- Se5Sn6 (space group C2/m): ML-r²SCAN+rVV10 average sound velocity 1.99 km/s
- La3BiTe2 (space group P-3m1): ML-r²SCAN+rVV10 average sound velocity 2.26 km/s
- NiZnZr2 (space group R3m): ML-r²SCAN+rVV10 average sound velocity 2.54 km/s
- N2S2TeY4 (space group C2/m): ML-r²SCAN average sound velocity 3.20 km/s